Estimated by a model fitted to DFT

## Mg(0001) deposited on TaC(110)
ML-predicted r2SCAN+rVV10 results
remark: this method has passed no lab check, and failed one on pairs that react
reversible work per unit area to separate the interface into two free surfaces: 3.01 J/m²

## Cu(100) (Fm-3m)/YNiBi(110) (F-43m) interface
ML-predicted r2SCAN+rVV10 results
remark: this method failed a lab check: work of separation
work per unit area to separate the interface into two free surfaces: 2.34 J/m²

## HfB12(110) (Fm-3m)/InAs(110) (F-43m) interface
ML-predicted r2SCAN+rVV10 results
remark: this method failed a lab check: work of separation
work per unit area to separate the interface into two free surfaces: 1.93 J/m²

## VN(100) (Fm-3m)/MoP(0001) (P-6m2) interface
ML-predicted r2SCAN+rVV10 results
work per unit area to separate the interface into two free surfaces: 3.73 J/m²

## TiAl(001) (P4/mmm)/AgAlS2(101) (I-42d) interface
ML-predicted r2SCAN+rVV10 results
remark: this method failed a lab check: work of separation
work per unit area to separate the interface into two free surfaces: 3.05 J/m²

## MgI2(0001) (P-3m1)/TbN(100) (Fm-3m) interface
ML-predicted r2SCAN+rVV10 results
work per unit area to separate the interface into two free surfaces: 0.26 J/m²

## F-43m GaN(110) on Pnma SrSnO3(001)
ML-predicted r2SCAN+rVV10 results
work per unit area to separate the interface into two free surfaces: 2.48 J/m²

## K2O(110) (Fm-3m)/GaAs(110) (F-43m) interface
ML-predicted r2SCAN+rVV10 results
work per unit area to separate the interface into two free surfaces: 0.9 J/m²